Learned estimates of DFT results for possibly hypothetical materials:

ML-r2SCAN meta-GGA predicts that LaPdGaSi2 (space group No. 107) has a bulk elastic modulus of 105 GPa. ML-r2SCAN meta-GGA gives TaTi3Sb2 (space group No. 40) a bulk elastic modulus of 133 GPa. ML-r2SCAN meta-GGA predicts that TiV4Si3 (space group I4/mcm) has a bulk elastic modulus of 182 GPa. ML-r2SCAN meta-GGA gives La2Al19V5Fe18 (space group No. 65) a bulk elastic modulus of 115 GPa.